Machine-learning estimates, not calculations

theta-Al2O3, substitutional Be on the Al sublattice paired with a Be_Al substitution; ML-predicted HSE06 (remark: shallow levels aren't counted); E(+1/0) − E_VBM: 0.58 eV